Surrogate-model predictions

{"compound": "Cmcm NiB(010) on P63/mmc AuSn(10-10)", "method": "ML-r2SCAN+rVV10", "work per unit area to separate the interface into two free surfaces [J m-2]": 1.61}